| Compound | Symmetry | Case | Method | Remark | Result |
|---|---|---|---|---|---|
| Ca2Ru2P | C2/c | - | ML-DFT (r2SCAN) | - | optical dielectric constant (real part, 633 nm) 4 |
| LaInSe2 | Amm2 | - | ML-r2SCAN+rVV10 | - | hydrostatic pressure coefficient of the energy gap -20 meV/GPa |
| Ga3WC3 | Cmcm | - | ML-DFT (r2SCAN) | - | minimum reflectance of the dip 34 % |
| ScHfCuAs3 | Pmm2 | - | ML-DFT (r2SCAN) | - | DOS at EF 0.29 per eV per atom |
| BaPb6Bi2 | C2/m | - | ML-r2SCAN+rVV10 | - | Im ε_inter at ħω = 1 eV 48 |
| AsInS3 | Ama2 | - | ML-r2SCAN+rVV10 and r2SCAN | - | summed IR intensity ΣI_IR 1839 km/mol |
| AlGa2P3 | P-4m2 | interstitial H | ML-r2SCAN with HSE06 band edges | further charges may be stable | Ec − ε(1+/0) 0.9 eV |
| HfS2 | Fd-3m | substitutional Ta on the Hf site | ML-hybrid DFT (HSE06) | further charges may be stable | Ec − ε(1+/0) 0.1 eV |
| Sc13U2Si3S9 | Fd-3m | - | ML-DFT (r2SCAN) | - | B/G ratio 1.5 |
| TaCu5 | P4/mmm | - | ML-DFT (r2SCAN) | - | localized surface plasmon resonance quality factor −ε1/ε2 at 633 nm 0.9 |
| Fe3Ni13P10Pd24 | Fddd | - | ML-DFT (r2SCAN) | - | resistivity–mean free path product along the worst axis 36 ×10⁻¹⁶ Ω m² |
| Ba9Mg2Ta6Sb4S32 | R-3m | - | ML-r2SCAN+rVV10 | - | maximum phonon frequency 435 cm-1 |